Surrogate-model predictions

{"formula": "YB12 (111) (Fm-3m) on top of BN (0001) (P6_3/mmc)", "xc": "ML-estimated r2SCAN+rVV10", "remark": "this method failed a lab check: work of separation", "work of separation [J/m²]": 0.3}
{"formula": "Fm-3m Ir2P(111) on C2/c LaNbO4(110)", "xc": "ML-estimated r2SCAN+rVV10", "remark": "this method failed a lab check: work of separation", "work of separation [J/m²]": 1.1}
{"formula": "NbB2 (0001) (P6/mmm) on top of Co (110) (Fm-3m)", "xc": "ML-estimated r2SCAN+rVV10", "work of separation [J/m²]": 4.7}
{"formula": "RuAl (110) (Pm-3m) on top of Cr2AlC (0001) (P6_3/mmc)", "xc": "ML-estimated r2SCAN+rVV10", "work of separation [J/m²]": 5.5}